Learned estimates of DFT results:

[ML-r2SCAN with HSE06 band edges] Pt2Si on an AlGaN2(10-10) substrate (remark: this method failed a lab check): electron barrier = 1.6 eV
[ML-r2SCAN] Mn3Sc2Y3 in Pmmm, No. 47: formation energy = 0.1 eV per atom
[ML-HSE06] Bi6O12S in R-3, No. 148, (11-20) face, from the bulk band edges: ionization potential = 5.4 eV
[ML-r2SCAN with HSE06 band edges] BaNiO2 in Cmcm, No. 63, fluorine-on-oxygen substitution, in the growth environment that most promotes this defect (remark: further charges may be stable): formation energy with Fermi level in mid gap = 1.7 eV